crystal & symmetry & theory & result \\
\hline
Ta$_2$RuPt & #139 & ML-r2SCAN meta-GGA & Drude plasma frequency calculated with r2SCAN 6.87 eV \\
GeBi3Te5 & P3m1 & ML-r²SCAN+rVV10 & Drude plasma frequency 2.63 eV \\